ML estimates for known or invented materials (not calculations):

CeNaP2S6 (P-1)
functional: ML-DFT-r2SCAN
estimated band gap: 0.9 eV

Al3Bi3Ir8PdS22 (Imma), substitutional silicon on the aluminum site
functional: ML-r²SCAN with HSE06 band edges
remark: further charges may be stable
transition level above valence band (+1/0): 1.3 eV

Al2Gd3S7TeZn (P-1), sulfur-on-zinc antisite defect
functional: ML-r²SCAN+rVV10 with HSE06 band edges
remark: further charges may be stable
transition level above valence band (0/-1): 0.7 eV

Re(0001)–OsO2(101) interface
functional: ML-r²SCAN+rVV10
remark: this method failed a lab check
work of separation: 3.4 J/m²

amorphous Ca60Si40 oxide
functional: ML-r²SCAN+rVV10
remark: a learned potential made the glass
density: 2.9 g/cm³

(111) Na2O7Rh2 surface (Fd-3m)
functional: ML-DFT-r2SCAN
adsorption energy of F by r2SCAN: 0.4 eV

Ba2CoO4 (Cmcm)
functional: ML-r²SCAN+U and HSE06
electronic permittivity: 4.0

FeRbS2 (C2/c), at a temperature of 300 K
functional: ML-r²SCAN+rVV10
isotopically pure lattice thermal conductivity: 2.0 W/(m K)

NiAl(110)–ML WSe2 interface
functional: ML-r²SCAN+rVV10 with HSE06 band edges
remark: this method failed a lab check
electron barrier: 0.7 eV

Co/SiGe(100) Schottky junction
functional: ML-r²SCAN with HSE06 band edges
remark: this method failed a lab check
electron barrier: 0.7 eV

MgSe3Zn2 (Cc), substitutional vanadium on the magnesium site, in the growth regime where the defect forms most readily
functional: ML-r²SCAN with HSE06 band edges
remark: further charges may be stable
formation energy with Fermi level in mid gap: 0.9 eV

amorphous Ga14Se38Si48
functional: ML-r²SCAN+rVV10
remark: a learned potential made the glass
formation energy: -0.2 eV/atom